Predictions of a model fitted to DFT (not simulated directly).

## Ca2Co3Zn2 (C2/m)
ML-DFT (r2SCAN) results
volume per atom: 17.8 Å³ per atom